Estimated by a model fitted to DFT

compound	space group	system	method	result
rutile TiO2	P42/mnm	W-on-Ti substitution immediately neighbouring substitutional P on the O site	ML-predicted HSE06	binding energy of the 0 complex 0.46 eV
β-Ga2O3	-	nearest-neighbour configuration of an interstitial Li atom and H at an interstitial site	ML-estimated HSE06	fixed-charge binding energy (q = 0) 0.03 eV
HfZrO4	Pc	W-on-Hf substitution as a nearest neighbour of the As_O substitutional defect, an ordered alloy	estimated HSE06	binding energy (positive if they attract) (As_O(-1) + W_Hf(-2) → As_O–W_Hf(-3)) 0.71 eV
monoclinic ZrO2	-	As_O-Cr_i complex	surrogate HSE06	fixed-charge binding energy for As_O(-1) + Cr_i(-1) → As_O–Cr_i(-2) 0.38 eV
hexagonal GaN	-	Ga vacancy as a nearest neighbour of a single Hf atom replacing Ga	ML-estimated HSE06	binding energy (positive if they attract) (between neutral defects) 2.82 eV
wurtzite AlN	-	complex of B on the Al site and Na substituting for Al	ML-predicted HSE06	E_B (neutral) 0.9 eV
polar orthorhombic HfO2	-	nearest-neighbour configuration of a single In atom replacing Hf and the F_i defect	estimated HSE06	binding energy of the complex formed via In_Hf(-1) + F_i(+1) → In_Hf–F_i(0) 0.94 eV
4H-SiC	P63mc	Li_i defect and a single Mn interstitial side by side	ML-predicted HSE06	energy lowering upon pairing, Li_i(+1) + Mn_i(+2) → Li_i–Mn_i(+3) -0.46 eV
bixbyite In2O3	-	In substituting for O and Ba at a site normally held by In on neighbouring sites	ML-predicted HSE06	charge-conserving binding energy for Ba_In(-1) + In_O(+5) → Ba_In–In_O(+4) 3.24 eV
beta-Si3N4	P63/m	substitutional S on the N site and C at a site normally held by Si on neighbouring sites	ML-predicted HSE06	pair binding energy at total charge 0 3.02 eV
sphalerite (ZnS)	-	potassium-for-zinc substitution adjacent to vanadium in an interstitial position	ML-DFT-HSE06	binding energy (positive if they attract) (between neutral defects) 3.64 eV
zinc-blende AlAs	-	complex of a Ga atom occupying an Al site and Ge replacing an Al atom	ML-predicted HSE06	binding energy (positive if they attract) (Ga_Al(0) + Ge_Al(+1) → Ga_Al–Ge_Al(+1)) 0.02 eV